Rough figures, taken from calculations and perturbed at random

h-boron nitride (No. 194), N vacancy adjacent to substitutional O on the N site
functional: approximate DFT-HSE06
remark: O_N–v_N(+1) has rearranged away from the named sites; O_N–v_N can rearrange into a lower defect
pairing energy for O<sub>N</sub>[+] + V<sub>N</sub>[0] → (O<sub>N</sub>-V<sub>N</sub>)[+] (positive = bound): 0.11 eV

hafnon (hafnium silicate), Si on the Hf site adjacent to substitutional La on the Hf site
functional: approximate DFT-HSE06
remark: the host may rearrange around Si_Hf(+2)
pairing energy for La<sub>Hf</sub>[0] + Si<sub>Hf</sub>[2+] → (La<sub>Hf</sub>-Si<sub>Hf</sub>)[2+] (positive = bound): 0.53 eV

molybdenite (molybdenum disulfide) (No. 194), Mo vacancy adjacent to substitutional W on the Mo site
functional: approximate DFT-HSE06
remark: W_Mo–v_Mo(-3) may not be converged; v_Mo(-3) may not be converged
pairing energy for W<sub>Mo</sub>[0] + V<sub>Mo</sub>[3−] → (W<sub>Mo</sub>-V<sub>Mo</sub>)[3−] (positive = bound): 0.44 eV

monoclinic hafnium oxide, F in an interstitial position adjacent to substitutional Si on the Hf site
functional: approximate DFT-HSE06
remark: the host may rearrange around Si_Hf–F_i(0); Si_Hf–F_i can rearrange into a lower defect; the host may rearrange around F_i(0); F_i can rearrange into a lower defect
pairing energy for neutral defects (positive = bound): 1.07 eV